Surrogate-model predictions

Calculations on S on O's site next to Ta on Hf's site in HfZrO4 in Pc (an ordered alloy) with ML-estimated HSE06 (remark: shallow levels aren't counted) yield a transition level (7+/5+) above E_v of 0.93 eV. Calculations on a Zr–Fe defect pair (Zr_{Hf}–Fe_{i}) in monoclinic HfO2 in P21/c with surrogate HSE06 (remark: shallow levels aren't counted) yield a donor level (+/0) above E_v of 3.59 eV. With ML-predicted HSE06, we obtain for a F–In defect pair (F_{Si}–In_{Si}) in Si (remark: shallow levels aren't counted) a double donor level (2+/+) above E_v of 0.44 eV.